# Predictions of a model fitted to DFT for known or invented materials

| compound | space group | method | phonon-limited resistivity at 300 K [μΩ cm] |
|---|---|---|---|
| FePt2Ni | P4/mmm | ML-PBEsol | 4.7 |
| Zr4SiCN4 | P3m1 | ML-PBEsol | 27.7 |
| MgSc3Ti9N14 | R3 | ML-r2SCAN | 37.9 |
| Y3ZnCuIr7 | P3m1 | ML-r2SCAN | 89 |
| LaIrAsO | P4/nmm | ML-r2SCAN | 50 |
| SmRu2B2 | Fddd | ML-r2SCAN | 55 |
| K3P2Pt2Se | C2/m | ML-r2SCAN | 61 |
| FeCo6Ni | P-6m2 | ML-r2SCAN | 4.9 |
| Y4N3Br | P6_3/mmc | ML-r2SCAN | 50 |
| U8Pt7Au | I4/mmm | ML-r2SCAN | 91 |
| TiNbB3 | Cmcm | ML-r2SCAN | 9.3 |
| SrMg2Sn | P4/nmm | ML-PBEsol | 37.7 |
| La3Rh2In4 | P-6 | ML-PBEsol + SOC | 104 |
| Cu3InBi2 | Cmcm | ML-PBEsol | 14.9 |
| BaCo2Si2 | I4/mmm | ML-PBEsol | 19.2 |
| KLi2Cu2Te3 | P1 | ML-r2SCAN | 51 |